{"compound": "F3HfN3Zr2", "space_group": "P21", "system": "at a temperature of 300 K", "method": "ML-r²SCAN", "90% quantile of the κL-weighted phonon frequency distribution [cm^-1]": 356}
{"compound": "amorphous Al56Y33Sc11 oxynitride with 45% N", "method": "ML-r2SCAN+rVV10", "remark": "a learned potential made the glass", "average bond length [Å]": 2.077}
{"compound": "CaS6Y5", "space_group": "C2/m", "method": "ML-r²SCAN", "energy of the lowest plasmon mode [eV]": 2.3}
{"compound": "O30Pb18Si2Te3Ti", "space_group": "Pna21", "method": "ML-r2SCAN + SOC", "spin splitting of the valence band [meV]": 2.54}
{"compound": "CsHS", "space_group": "I4/m", "method": "ML-r2SCAN+rVV10 shifted to the HSE06 gap", "double refraction for 589 nm light": 0.0223}
{"compound": "AsHf2O2", "space_group": "I4/mmm", "method": "ML-r²SCAN", "elastic constant C33 [GPa]": 270}
{"compound": "BeLi2SiTe4", "space_group": "I-42m", "method": "ML-r2SCAN+rVV10 shifted to the HSE06 gap", "α_dir(589 nm) [per μm]": 0.2}
{"compound": "Na2HgBr4", "space_group": "P321", "method": "ML-r2SCAN + SOC", "bandgap (r2SCAN, SOC included) [eV]": 2.63}